Within ML-r2SCAN+rVV10 with HSE06 band edges, a Sb-on-Bi substitution (Sb(Bi)) in Ba₂BiBSe₅ [Cmc2₁] (in the growth environment that most promotes this defect) (remark: further charges may be stable) is found to have a formation energy E_f of the defect with charge 0 for a Fermi level at the top of the valence band of 0.06 eV.

Within ML-r2SCAN with HSE06 band edges, a H interstitial defect (Hᵢ) in clinosafflorite (CoAs₂) (in the growth environment that most promotes this defect) (remark: further charges may be stable) is found to have a formation energy E_f of the defect with charge 0 for a Fermi level at the top of the valence band of 1.66 eV.

Within ML-r2SCAN+rVV10 with HSE06 band edges, a Bi-on-Se substitution (Bi(Se)) in YScSe₃ [C2/m] (in the growth environment that most promotes this defect) (remark: further charges may be stable) is found to have a formation energy E_f of the defect with charge 0 for a Fermi level at the top of the valence band of 1.72 eV.

Within ML-r2SCAN with HSE06 band edges, a vacancy on the Si sublattice (V(Si)) in Na₂CaSi₅O₁₂ [P2/c] (in the growth environment that most promotes this defect) (remark: further charges may be stable) is found to have a formation energy E_f of the defect with charge 0 for a Fermi level at the top of the valence band of 5.80 eV.

O on P's site in CdP4 [P21/c] (in the growth that favours it most) was studied in ML-r2SCAN with HSE06 band edges (remark: further charges may be stable), where its formation energy E_f of the defect with charge 0 for a Fermi level at the top of the valence band equals 1.95 eV.

Within ML-r2SCAN with HSE06 band edges, a vacancy on the As sublattice (V(As)) in LuAsO₄ [C2/c] (in the growth environment that most promotes this defect) (remark: further charges may be stable) is found to have a formation energy E_f of the defect with charge 0 for a Fermi level at the top of the valence band of 6.42 eV.

Within ML-r2SCAN with HSE06 band edges, Pt substituting for Dy in RbDyO2 [R-3m] (growth conditions most conducive to defect formation) (remark: further charges may be stable) is found to have a formation energy E_f of the defect with charge 0 for a Fermi level at the top of the valence band of 2.35 eV.

Within ML-r2SCAN+rVV10 with HSE06 band edges, interstitial H in MgCd7Te8 [F-43m] (in the growth that favours it most) (remark: further charges may be stable) is found to have a formation energy E_f of the defect with charge 0 for a Fermi level at the top of the valence band of 2.58 eV.

Within ML-r2SCAN+rVV10 with HSE06 band edges, Mg on Np's site in BaNpAuTeO2 [Cmcm] (in the growth that favours it most) (remark: further charges may be stable) is found to have a formation energy E_f of the defect with charge 0 for a Fermi level at the top of the valence band of 1.82 eV.

An Al-on-Si substitution (Al(Si)) in Na₅Nd₄Si₄O₁₆F [I4̄] (in the growth environment that most promotes this defect) was studied in ML-r2SCAN with HSE06 band edges (remark: further charges may be stable), where its formation energy E_f of the defect with charge 0 for a Fermi level at the top of the valence band equals 1.90 eV.

A N-on-O substitution (N(O)) in Sr₄Zr₃TiO₁₂ [P1̄] (in the growth environment that most promotes this defect) was studied in ML-r2SCAN with HSE06 band edges (remark: further charges may be stable), where its formation energy E_f of the defect with charge 0 for a Fermi level at the top of the valence band equals 2.29 eV.

Within ML-r2SCAN+rVV10 with HSE06 band edges, a Zn-on-In substitution (Zn(In)) in HgIn₄Te₃ [C2/m] (in the growth environment that most promotes this defect) (remark: further charges may be stable) is found to have a formation energy E_f of the defect with charge 0 for a Fermi level at the top of the valence band of 0.73 eV.

Within ML-r2SCAN+rVV10 with HSE06 band edges, a Cl-on-Se substitution (Cl(Se)) in InSiSe₃ [P3̄1m] (in the growth environment that most promotes this defect) (remark: further charges may be stable) is found to have a formation energy E_f of the defect with charge 0 for a Fermi level at the top of the valence band of 0.98 eV.

Pb on Te's site in AgCuZnSnTe4 [I-4] (in the growth that favours it most) was studied in ML-r2SCAN+rVV10 with HSE06 band edges (remark: further charges may be stable), where its formation energy E_f of the defect with charge 0 for a Fermi level at the top of the valence band equals 2.00 eV.

Within ML-r2SCAN+rVV10 with HSE06 band edges, a Cd-on-In substitution (Cd(In)) in In₂Se₃ [Cc] (in the growth environment that most promotes this defect) (remark: further charges may be stable) is found to have a formation energy E_f of the defect with charge 0 for a Fermi level at the top of the valence band of 0.99 eV.

A Dy-on-Hg substitution (Dy(Hg)) in Li₂HgGeSeTe₃ [Cm] (in the growth environment that most promotes this defect) was studied in ML-r2SCAN with HSE06 band edges (remark: further charges may be stable), where its formation energy E_f of the defect with charge 0 for a Fermi level at the top of the valence band equals 2.01 eV.

Within ML-r2SCAN with HSE06 band edges, a vacancy on the P sublattice (V(P)) in SrGe₂P₂ [P4₂mc] (in the growth environment that most promotes this defect) (remark: further charges may be stable) is found to have a formation energy E_f of the defect with charge 0 for a Fermi level at the top of the valence band of 1.67 eV.

A Ho-on-Ga substitution (Ho(Ga)) in Sr₂GaSiN [P2₁/m] (in the growth environment that most promotes this defect) was studied in ML-r2SCAN with HSE06 band edges (remark: further charges may be stable), where its formation energy E_f of the defect with charge 0 for a Fermi level at the top of the valence band equals 2.28 eV.

Within ML-r2SCAN+rVV10 with HSE06 band edges, an Ag antisite on the Cd site (Ag(Cd)) in AgCd₂InS₄ [I4̄2m] (in the growth environment that most promotes this defect) (remark: further charges may be stable) is found to have a formation energy E_f of the defect with charge 0 for a Fermi level at the top of the valence band of 0.83 eV.

Within ML-r2SCAN with HSE06 band edges, a Fe-on-In substitution (Fe(In)) in Cu₂InAlS₄ [I4̄] (in the growth environment that most promotes this defect) (remark: further charges may be stable) is found to have a formation energy E_f of the defect with charge 0 for a Fermi level at the top of the valence band of 0.06 eV.

Within ML-r2SCAN+rVV10 with HSE06 band edges, a Si-on-Se substitution (Si(Se)) in LaSe₂ [P2₁/c] (in the growth environment that most promotes this defect) (remark: further charges may be stable) is found to have a formation energy E_f of the defect with charge 0 for a Fermi level at the top of the valence band of 2.40 eV.

Within ML-r2SCAN with HSE06 band edges, a H interstitial defect (Hᵢ) in Mg₂TaN₃ [C2/m] (in the growth environment that most promotes this defect) (remark: further charges may be stable) is found to have a formation energy E_f of the defect with charge 0 for a Fermi level at the top of the valence band of 1.94 eV.

A Pr-on-Sn substitution (Pr(Sn)) in Ga₄SnS₇ [Pc] (in the growth environment that most promotes this defect) was studied in ML-r2SCAN with HSE06 band edges (remark: further charges may be stable), where its formation energy E_f of the defect with charge 0 for a Fermi level at the top of the valence band equals 1.95 eV.

An Y-on-Cd substitution (Y(Cd)) in BeCdSi₂P₄ [I4̄] (in the growth environment that most promotes this defect) was studied in ML-r2SCAN with HSE06 band edges (remark: further charges may be stable), where its formation energy E_f of the defect with charge 0 for a Fermi level at the top of the valence band equals 2.86 eV.